Estimated by a model fitted to DFT

[estimated r²SCAN] GaSb, interstitial Mo (Mo_i) diffusion, q=0: migration barrier = 0.89 eV
[estimated HSE06] β-Ga2O3 (C2/m), Fe_Ga–Be_i: binding energy E_b (energy cost of separating the pair) for Fermi level at the host's own trapped hole's level = -0.39 eV
[surrogate HSE06] Si, Ag_Si–As_Si: binding energy E_b (energy cost of separating the pair) for Ag_Si^{-} + As_Si^{+} → (Ag_Si-As_Si)^{0} = 1.06 eV
[ML-estimated HSE06] monoclinic HfO2 (P21/c), In_Hf–La_Hf (remark: shallow levels aren't counted): (0/+) donor level above the valence band = 0.35 eV
[ML-HSE06] 2H-WS2, C_S–Cu_W: binding energy E_b (energy cost of separating the pair) for C_S^{0} + Cu_W^{-} → (C_S-Cu_W)^{-} = 0.67 eV
[ML-estimated HSE06] GaN, Hf_Ga–Li_Ga: binding energy E_b (energy cost of separating the pair) for Hf_Ga^{+} + Li_Ga^{0} → (Hf_Ga-Li_Ga)^{+} = 0.29 eV
[ML-predicted HSE06] Al2O3 (R-3c), Se migration by the vacancy mechanism, corundum, on O's site, paired with a vacancy of O, charge 0: migration barrier = 5 eV
[ML-r²SCAN] CdTe, interstitial Be (Be_i) diffusion, q=0: migration barrier = 0.65 eV
[ML-estimated HSE06] c-BN, Be_B–Cl_N: binding energy E_b (energy cost of separating the pair) for Fermi level at the valence band maximum = 2.11 eV
[estimated r²SCAN] monoclinic ZrO2, Re–vacancy pair moving on the Zr sublattice, q=-1: migration barrier = 3.23 eV
[ML-predicted HSE06] rutile TiO2, Ge_Ti–S_O (remark: shallow levels aren't counted): (2+/4+) transition level above the valence band = 1.34 eV
[ML-estimated r²SCAN] ZnTe (F-43m), Cr migration by the interstitial mechanism, zinc-blende, charge +3: migration barrier = 1.08 eV
[ML-HSE06] CaF2 (Fm-3m), As on Ca's site next to interstitial K: binding energy E_b (energy cost of separating the pair) for As_Ca^{+} + K_i^{+} → (As_Ca-K_i)^{2+} = 0.07 eV
[estimated HSE06] wurtzite ZnO (P63mc), Cu on Zn's site next to La on Zn's site: binding energy E_b (energy cost of separating the pair) for Cu_Zn^{0} + La_Zn^{+} + e⁻ → (Cu_Zn-La_Zn)^{0} = 0.46 eV
[surrogate HSE06] zinc-blende SiGe (F-43m), Zn on Ge's site next to interstitial N, an ordered alloy (remark: shallow levels aren't counted): (2-/-) double acceptor level above the valence band = 1.09 eV
[ML-predicted HSE06] InGaZnO4 (P2/m), Sn_Ga–Sn_Zn, compositionally ordered alloy (remark: shallow levels aren't counted): (+/2+) double donor level above the valence band = 2.86 eV
[estimated HSE06] diamond-cubic Ge (Fd-3m), Sn on Ge's site next to interstitial K: binding energy E_b (energy cost of separating the pair) for Fermi level at the conduction band minimum = 0.06 eV
[surrogate r²SCAN] Au, Te–vacancy pair moving on the Au sublattice: migration barrier = 0.68 eV
[ML-HSE06] wurtzite BeO (P63mc), Cu on Be's site next to interstitial O (remark: shallow levels aren't counted): (0/+) donor level above the valence band = 1.3 eV
[estimated HSE06] InP (F-43m), Au migration by the interstitial mechanism, zinc-blende, charge +1: migration barrier = 0.62 eV
[ML-estimated HSE06] HfSiO4 (I41/amd), Be_Hf–P_Si: binding energy E_b (energy cost of separating the pair) for Fermi level at the conduction band minimum = -1.65 eV
[surrogate HSE06] β-Si3N4 (P63/m), Al_Si–Nb_Si: binding energy E_b (energy cost of separating the pair) for neutral defects = 3.27 eV
[ML-HSE06] quartz (SiO2) (P3221), As_Si–N_i: binding energy E_b (energy cost of separating the pair) for As_Si^{-} + N_i^{-} → (As_Si-N_i)^{2-} = -0.42 eV
[ML-estimated HSE06] GaP, defect pair of a Na interstitial defect and a vanadium interstitial defect (remark: shallow levels aren't counted): (2+/3+) triple donor level above the valence band = 0.25 eV
[ML-HSE06] MgO, S_O–Ni_i: binding energy E_b (energy cost of separating the pair) for neutral defects = 0.41 eV
[ML-HSE06] 3C-SiC (F-43m), Ag_C–Vac_C (remark: shallow levels aren't counted): (0/+) donor level above the valence band = 1.22 eV
[surrogate r²SCAN] rutile SnO2, interstitial vanadium diffusion, q=+2: migration barrier = 1.03 eV
[surrogate HSE06] GaAs, B_Ga–Cr_i (remark: shallow levels aren't counted): (0/+) donor level above the valence band = 0.96 eV
[ML-predicted HSE06] diamond-cubic C, interstitial Ti (Ti_i) diffusion, q=+2: migration barrier = 1.42 eV
[ML-estimated r²SCAN] ZnS (F-43m), Br migration by the interstitial mechanism, zinc-blende, charge -1: migration barrier = 0.95 eV
[ML-HSE06] 2H-WSe2, S_Se–H_i: binding energy E_b (energy cost of separating the pair) for neutral defects = 0.06 eV
[ML-predicted HSE06] HfZrO4 (Pc), In_Hf–Vac_Hf, compositionally ordered alloy (remark: shallow levels aren't counted): (5-/3-) transition level above the valence band = 2.17 eV